Machine-learning estimates, not calculations

Formula & Symmetry & System & Functional & Remark & Result \\
\hline
zinc-blende GaSb & - & substitutional Ga on the Sb site and one Li atom in place of a host Ga atom on neighbouring sites & ML-estimated HSE06 & - & reaction energy gain for Ga_Sb(0) + Li_Ga(-2) + 2 h⁺ → Ga_Sb–Li_Ga(0) 0.52 eV \\
α-Al2O3 & - & gallium substituting for oxygen paired with a sodium atom occupying an aluminum site & estimated HSE06 & shallow levels aren't counted & ε(-1/-2) referenced to the valence band edge 4.8 eV \\
rutile SnO2 & P42/mnm & substitutional Mg on the Sn site immediately neighbouring a single Cr interstitial & ML-predicted HSE06 & - & binding energy (positive if they attract) (Mg_Sn(-2) + Cr_i(+3) → Mg_Sn–Cr_i(+1)) 3.68 eV \\
wurtzite AlN & P63mc & Ca on Al's site next to interstitial Cl & ML-predicted HSE06 & - & binding energy for all-neutral constituents 3.22 eV \\